Surrogate-model predictions

With ML-estimated r2SCAN+rVV10, we obtain for Cd (0001) on top of RuO2 (101) (remark: this method has passed no lab check, and failed one on pairs that react) a work of separation of 1.1 J/m². Calculations on P6/mmm TiB2(0001) on Fm-3m PrH2(110) with ML-estimated r2SCAN+rVV10 yield a work of separation of 2.8 J/m². Calculations on cubic LuS (100)/orthorhombic OsAs2 (010) with ML-estimated r2SCAN+rVV10 (remark: this method failed a lab check: work of separation) yield a work of separation of 2 J/m². Calculations on cubic Nb3Sn (100)/hexagonal Ru (10-10) with ML-estimated r2SCAN+rVV10 yield a work of separation of 4.8 J/m². Calculations on cubic KCl (100)/cubic Mg2Si (110) with ML-estimated r2SCAN+rVV10 yield a work of separation of 0.4 J/m². With ML-estimated r2SCAN+rVV10, we obtain for polar orthorhombic ZrO2 (100)/columbite-type CaNb2O6 (010) a work of separation of 2.1 J/m². With ML-estimated r2SCAN+rVV10, we obtain for NiAl(110) on CaMoO4(001) (scheelite structure) (remark: this method failed a lab check: a work of adhesion's change between two substrates) a work of separation of 0.8 J/m². With ML-estimated r2SCAN+rVV10, we obtain for Fm-3m ScB12(111) on P4/nmm CaHCl(001) (remark: this method failed a lab check: work of separation) a work of separation of 0.3 J/m². With ML-estimated r2SCAN+rVV10, we obtain for hexagonal WC (10-10)/cubic AgCl (100) (remark: this method failed a lab check: work of separation) a work of separation of 1.1 J/m². Calculations on Cu3Au(111) on YB-ended YB2(11−21) (aluminium diboride structure) with ML-estimated r2SCAN+rVV10 (remark: this method has passed no lab check, and failed one on pairs that react) yield a work of separation of 2.8 J/m². Calculations on hexagonal close-packed Os (0001)/rhombohedral RbLaO2 (0001) with ML-estimated r2SCAN+rVV10 (remark: this method failed a lab check: work of separation) yield a work of separation of 0.6 J/m². Calculations on cubic ZrC (100)/orthorhombic Au2O3 (100) with ML-estimated r2SCAN+rVV10 (remark: this method failed a lab check: work of separation) yield a work of separation of 3.1 J/m². Calculations on rhombohedral Ga2O3 (01-12)/tetragonal NiSi3P4 (100) with ML-estimated r2SCAN+rVV10 yield a work of separation of 1.1 J/m². With ML-estimated r2SCAN+rVV10, we obtain for I41/amd Sn(101) on R-3m RbErS2(0001) (remark: this method failed a lab check: work of separation) a work of separation of 0.3 J/m². With ML-estimated r2SCAN+rVV10, we obtain for trigonal Ag2F (01-11)/cubic SnF3 (100) (remark: this method failed a lab check: work of separation) a work of separation of 0.5 J/m². With ML-estimated r2SCAN+rVV10, we obtain for cubic AuZn (111)/cubic Li2Te (111) (remark: this method failed a lab check: work of separation) a work of separation of 1 J/m². Calculations on hexagonal PtSb (10-11)/face-centered cubic Pt (110) with ML-estimated r2SCAN+rVV10 yield a work of separation of 3.3 J/m². Calculations on Ir(111) on ZrO2-ended BaZrO3(001) (cubic perovskite structure) with ML-estimated r2SCAN+rVV10 (remark: this method failed a lab check: a work of adhesion's change between two substrates) yield a work of separation of 1.3 J/m². Calculations on monoclinic Ga2Se3 (010)/tetragonal MgF2 (100) with ML-estimated r2SCAN+rVV10 yield a work of separation of 0.2 J/m². Calculations on R-3m Ba2PCl(10-14) on Fm-3m KCl(100) with ML-estimated r2SCAN+rVV10 yield a work of separation of 0.6 J/m². With ML-estimated r2SCAN+rVV10, we obtain for Fm-3m Cu(100) on F-43m VFeSb(110) (remark: this method failed a lab check: work of separation) a work of separation of 2.9 J/m². Calculations on P63/mcm Ti5Si3(10-10) on F-43m BeSe(110) with ML-estimated r2SCAN+rVV10 (remark: this method failed a lab check: work of separation) yield a work of separation of 1.9 J/m². Calculations on P-Ti3AlC (100)/cubic PbTe (100) with ML-estimated r2SCAN+rVV10 (remark: this method failed a lab check: work of separation) yield a work of separation of 1.5 J/m². With ML-estimated r2SCAN+rVV10, we obtain for orthorhombic Hf3AlN (010)/hexagonal Hf5Ge3 (10-10) a work of separation of 4.1 J/m². Calculations on hexagonal SrIn2P2 (10-10)/tetragonal InGaAs2 (100) [zincblende (110)] with ML-estimated r2SCAN+rVV10 yield a work of separation of 0.6 J/m². With ML-estimated r2SCAN+rVV10, we obtain for half-Heusler YPtSb (100)/MoSi2-type OsAl2 (101) a work of separation of 2.8 J/m². Calculations on tetragonal CuAu (110)/tetragonal Ti5Se4 (110) with ML-estimated r2SCAN+rVV10 yield a work of separation of 1.4 J/m². With ML-estimated r2SCAN+rVV10, we obtain for TaN (10-11) [P-62m]/cubic Nb3Sn (100) a work of separation of 3.6 J/m². Calculations on trigonal Ti2O (10-10)/tetragonal CuInSe2 (101) with ML-estimated r2SCAN+rVV10 (remark: this method failed a lab check: work of separation) yield a work of separation of 3 J/m². With ML-estimated r2SCAN+rVV10, we obtain for Ni (111) on top of Mo-terminated Mo2B (001) (remark: this method has passed no lab check, and failed one on pairs that react) a work of separation of 4.9 J/m². With ML-estimated r2SCAN+rVV10, we obtain for TiO2 (101) [I41/amd]/orthorhombic Y3GaO6 (110) a work of separation of 1.3 J/m². With ML-estimated r2SCAN+rVV10, we obtain for orthorhombic Zn2SnO4 (100) [spinel (110)]/trigonal Te (10-10) a work of separation of 0.7 J/m².